Surrogate-model predictions

[estimated HSE06] monoclinic ZrO2, nearest-neighbour pair of Al substituting for Zr and the W_Zr substitutional defect (remark: shallow levels aren't counted): (0/-1) level measured from the valence band maximum = 3.8 eV
[ML-estimated HSE06] HfZrO4 (space group Pc), empty Hf lattice site and Mg substituting for Hf on neighbouring sites, an ordered alloy (remark: shallow levels aren't counted): -1/-2 charge-state transition energy above the VBM = 1.54 eV